# Properties predicted by machine learning for known or invented materials (not simulated directly)

F2 Fe1 Ir1 [Fm3̄m] by ML-DFT (r2SCAN) → elastic constant C12 79 GPa
Mg3Cu4P4 [Immm] by ML-r²SCAN+rVV10 → elastic constant C12 66 GPa